PbSe2 (I4/mcm) was studied in ML-r2SCAN meta-GGA, where its shear modulus equals 21.2 GPa.

Mg4ZnCu3 (P4/mmm) was studied in ML-r2SCAN meta-GGA, where its plasma frequency equals 7.81 eV.

Ca$_2$Cd$_3$Sn$_3$O$_8$ (P1, No. 1) (300 K) was studied in ML-r2SCAN meta-GGA, where its isotopically pure lattice thermal conductivity equals 2.43 W/(m K).

Within ML-r2SCAN+rVV10, magnesium gallium selenide (R$\bar{3}$m, No. 166) is found to have a mean electron mass of 0.148 electron masses.

the a-ZrO$_2$–largely disordered HfRu interface, with 4.5 O/nm² at the interface was studied in ML-r2SCAN meta-GGA (remark: a learned potential made the glass; this method failed a lab check), where its effective work function equals 3.76 eV.

Within ML-HSE06+SOC, the Si$_{0.09375}$Ge$_{0.90625}$–AlAs$_{0.625}$P$_{0.375}$ heterointerface on GaP(001) (remark: this method failed a lab check) is found to have an electron barrier from the first layer into the second of -0.36 eV.

a TiTe$_2$ contact to 1L Bi$_2$Te$_3$ was studied in ML-r2SCAN+rVV10, where its unrelaxed work of separation equals 0.25 J/m².

Within ML-r2SCAN, quasi-harmonic to first order, aluminum monoxide (P$\bar{6}$2m, No. 189) is found to have a mean linear thermal expansion at 300 K by r2SCAN of 5.3 10⁻⁶/K.

Within ML-r2SCAN meta-GGA, Ta$_6$AlSb (Pm$\bar{3}$, No. 200) is found to have an energy of formation of -0.12 eV per atom.

Within ML-r2SCAN meta-GGA, a (010) slab of Ca$_2$Rh$_2$Sn (C2/c, No. 15) is found to have a work function of 3.34 eV.

Within ML-r2SCAN meta-GGA, HfTa$_3$Cr$_8$ (P3m1, No. 156) is found to have a shear modulus of 82 GPa.

The (111) surface of La2AgGa3 (Fmmm) was studied in ML-BEEF-vdW, on RPBE's structures, where its adsorption energy of H by BEEF-vdW equals -0.42 eV.

a TiN(100) contact to 1L WSSe (Se side down) was studied in ML-r2SCAN+rVV10 with HSE06 band edges (remark: this method failed a lab check), where its electron barrier equals 0.27 eV.

Within ML-DD-RSH-CAM with spin-orbit coupling, CsBiMgSe$_3$ (Cmcm, No. 63) is found to have a predicted band gap of 1.77 eV.

Within ML-r2SCAN meta-GGA, a (121) slab of NH$_4$MnPO$_4$·H$_2$O (Pnma, No. 62) is found to have a surface energy of 0.44 J/m².

a Pt(100) contact to 1L antimonene was studied in ML-r2SCAN+rVV10, where its unrelaxed work of separation equals 2.43 J/m².

Zr4VC5 (R-3m) was studied in ML-r2SCAN meta-GGA, where its predicted band gap equals 0.00 eV.

amorphous Ta57Ge25Zr18 oxide was studied in ML-r2SCAN with HSE06's shift (remark: a learned potential made the glass; this method failed a lab check), where its predicted Tauc gap equals 4.89 eV.

a cubic Xe(110)/tetragonal Ba$_2$CaWO$_6$(112) junction was studied in ML-r2SCAN+rVV10 with HSE06 band edges, where its valence offset (film less substrate) equals -1.30 eV.

A (100) slab of Ti$_3$Zn (Pm$\bar{3}$n, No. 223) was studied in ML-r2SCAN meta-GGA, where its work function equals 3.75 eV.

Within ML-r2SCAN meta-GGA, the (213) surface of Fe10Pt6C (I41/amd) is found to have a surface energy of 2.04 J/m².

MnZr$_2$O$_4$·2H$_2$O (C2/c, No. 15) was studied in ML-HSE06 hybrid DFT, where its electronic permittivity equals 3.73.

A (100) slab of Nb$_4$BSe$_4$ (I4/mcm, No. 140) was studied in ML-r2SCAN meta-GGA, where its surface energy equals 0.04 J/m².

A $\mathrm{C_{As}}$ center in ZnGeAsP (I2$_1$2$_1$2$_1$, No. 24) (optimal growth conditions for forming the defect) was studied in ML-r2SCAN+rVV10 with HSE06 band edges (remark: further charges may be stable), where its formation energy with Fermi level in mid gap equals 1.81 eV.

Within ML-r2SCAN+U, ZnMoO4 (Pnma) is found to have a predicted band gap of 3.88 eV.

Within ML-r2SCAN meta-GGA, the (10-10) surface of K2VS2N3F10 (P321) (from the bulk band edges) is found to have an ionization potential of 7.38 eV.

Al$_8$In$_{16}$Sb$_3$As$_{21}$ (C2/c, No. 15) was studied in ML-HSE06 hybrid DFT, where its predicted band gap equals 1.00 eV.

Al$_{0.5}$Si$_{0.37}$Ti$_{0.1}$Ba$_{0.03}$O$_{1.72}$ glass was studied in ML-r2SCAN with HSE06's shift (remark: a learned potential made the glass; this method failed a lab check), where its predicted Tauc gap equals 4.49 eV.

Fm-3m TiN(100) on C2/c Y2GeO5(10-1) was studied in ML-r2SCAN+rVV10 with HSE06 band edges (remark: this method failed a lab check), where its electron barrier equals 1.10 eV.

Within ML-r2SCAN with HSE06 band edges, a ScIr contact to diamond(110) (remark: this method failed a lab check) is found to have an electron barrier of 4.29 eV.

A neutral $\mathrm{V_{Ca}}$ center in MgCa$_2$Al (Fm$\bar{3}$m, No. 225) (Ca-rich regime) was studied in ML-r2SCAN+rVV10, where its defect formation energy equals 1.39 eV.

Within ML-r2SCAN meta-GGA, Sc$_2$Ru$_2$Ga (P4/mbm, No. 127) (remark: without LO-TO splitting) is found to have a top optical phonon of 284 cm⁻¹.